Properties predicted by machine learning for known or invented materials (not simulated directly)

[ML-r2SCAN meta-GGA] Sc2Te2Sb [P4/mbm, #127]: 450 nm reflectance = 45 %
[ML-r2SCAN meta-GGA] NbNi4As2 [P42/mnm]: 450 nm reflectance = 47 %
[ML-r2SCAN meta-GGA] Sr3Sn4Si2 [C2/m, #12]: 450 nm reflectance = 51 %
[ML-r2SCAN meta-GGA] Pt4Al3Si5 [P-6m2]: 450 nm reflectance = 43 %